Formula, Symmetry, System, Theory, Lattice thermal conductivity [W/(m K)]
Fe1 Ga2 O4, "I4_1/amd, #141", 300 K, ML-r2SCAN+U, 13